{"formula": "tetragonal Ca2CoLiN", "sg": "P4/mmm", "xc": "ML-DFT (r2SCAN)", "imaginary part of the interband dielectric function at 1.25 eV": 12.8}
{"formula": "tetragonal Bi2Pt4AuSn3", "sg": "P-4m2", "xc": "ML-DFT (r2SCAN)", "imaginary part of the interband dielectric function at 1.25 eV": 30.7}
{"formula": "Os2NbGa5", "sg": "I4/mmm", "xc": "ML-DFT (r2SCAN)", "imaginary part of the interband dielectric function at 1.25 eV": 28.9}
{"formula": "tetragonal AuRuIn4", "sg": "I4/mcm", "xc": "ML-DFT (r2SCAN)", "imaginary part of the interband dielectric function at 1.25 eV": 22.2}
{"formula": "monoclinic La3Zr4Cu6P2", "sg": "C2/m", "xc": "ML-DFT (r2SCAN)", "imaginary part of the interband dielectric function at 1.25 eV": 28.8}
{"formula": "tetragonal Ca2SmZn", "sg": "I4/mmm", "xc": "ML-DFT (r2SCAN)", "imaginary part of the interband dielectric function at 1.25 eV": 24.8}
{"formula": "cubic YPb", "sg": "P2_13", "xc": "ML-DFT (r2SCAN)", "imaginary part of the interband dielectric function at 1.25 eV": 26.5}
{"formula": "tetragonal HfTi2Ga", "sg": "P4/mmm", "xc": "ML-DFT (r2SCAN)", "imaginary part of the interband dielectric function at 1.25 eV": 38.1}
{"formula": "orthorhombic Ba2Rh5Sb4", "sg": "Fmmm", "xc": "ML-DFT (r2SCAN)", "imaginary part of the interband dielectric function at 1.25 eV": 19.1}
{"formula": "tetragonal Sr4Ga3C5", "sg": "P4_2/m", "xc": "ML-DFT (r2SCAN)", "imaginary part of the interband dielectric function at 1.25 eV": 9.9}
{"formula": "ScZr2NiIn2Al3", "sg": "Amm2", "xc": "ML-DFT (r2SCAN)", "imaginary part of the interband dielectric function at 1.25 eV": 28.4}
{"formula": "orthorhombic Pb2Cu3", "sg": "Fmmm", "xc": "ML-DFT (r2SCAN)", "imaginary part of the interband dielectric function at 1.25 eV": 40.9}
{"formula": "orthorhombic Sc8Cr2In", "sg": "Imm2", "xc": "ML-DFT (r2SCAN)", "imaginary part of the interband dielectric function at 1.25 eV": 26.6}
{"formula": "cubic HfPtZnAl", "sg": "F-43m", "xc": "ML-DFT (r2SCAN)", "imaginary part of the interband dielectric function at 1.25 eV": 21.1}
{"formula": "SrZrC4", "sg": "Immm", "xc": "ML-DFT (r2SCAN)", "imaginary part of the interband dielectric function at 1.25 eV": 7.1}
{"formula": "monoclinic La4AuGa", "sg": "P2_1/m", "xc": "ML-DFT (r2SCAN)", "imaginary part of the interband dielectric function at 1.25 eV": 39.1}
{"formula": "tetragonal MnRuCo", "sg": "P-4m2", "xc": "ML-DFT (r2SCAN)", "imaginary part of the interband dielectric function at 1.25 eV": 50.1}
{"formula": "orthorhombic BaIn", "sg": "Pnma", "xc": "ML-DFT (r2SCAN)", "imaginary part of the interband dielectric function at 1.25 eV": 22.8}
{"formula": "trigonal Y8HgP8", "sg": "P-3m1", "xc": "ML-r²SCAN+rVV10", "imaginary part of the interband dielectric function at 1.25 eV": 9.6}
{"formula": "rhombohedral K3Se3Te8", "sg": "R-3m", "xc": "ML-DFT (r2SCAN)", "imaginary part of the interband dielectric function at 1.25 eV": 13.3}
{"formula": "La3InGa2", "sg": "P4/mmm", "xc": "ML-DFT (r2SCAN)", "imaginary part of the interband dielectric function at 1.25 eV": 48.4}
{"formula": "monoclinic Sr4RhMg2", "sg": "C2/m", "xc": "ML-DFT (r2SCAN)", "imaginary part of the interband dielectric function at 1.25 eV": 17.5}
{"formula": "TaCrPd6", "sg": "P4/mmm", "xc": "ML-DFT (r2SCAN)", "imaginary part of the interband dielectric function at 1.25 eV": 32.6}
{"formula": "tetragonal TiRu3Al2", "sg": "P4/mmm", "xc": "ML-DFT (r2SCAN)", "imaginary part of the interband dielectric function at 1.25 eV": 6.3}
{"formula": "orthorhombic Er3Pt2Si3", "sg": "Cmcm", "xc": "ML-DFT (r2SCAN)", "imaginary part of the interband dielectric function at 1.25 eV": 22.4}
{"formula": "tetragonal Ti2Pd3Mn", "sg": "P4/mmm", "xc": "ML-DFT (r2SCAN)", "imaginary part of the interband dielectric function at 1.25 eV": 31.9}
{"formula": "cubic Ba4Zr2Sb5As2", "sg": "I-43d", "xc": "ML-r²SCAN+rVV10", "imaginary part of the interband dielectric function at 1.25 eV": 5.20}
{"formula": "orthorhombic Sr3Ga3Rh2", "sg": "Cmcm", "xc": "ML-DFT (r2SCAN)", "imaginary part of the interband dielectric function at 1.25 eV": 22.0}
{"formula": "tetragonal Mg3Au2Ga", "sg": "P4/mmm", "xc": "ML-DFT (r2SCAN)", "imaginary part of the interband dielectric function at 1.25 eV": 31.9}
{"formula": "monoclinic Sc3PdIn3", "sg": "C2/m", "xc": "ML-DFT (r2SCAN)", "imaginary part of the interband dielectric function at 1.25 eV": 26.0}
{"formula": "BaSr3Ca16Pt4", "sg": "P321", "xc": "ML-DFT (r2SCAN)", "imaginary part of the interband dielectric function at 1.25 eV": 18.6}
{"formula": "CdIrCl6", "sg": "Pc", "xc": "ML-r²SCAN+rVV10", "imaginary part of the interband dielectric function at 1.25 eV": 0.74}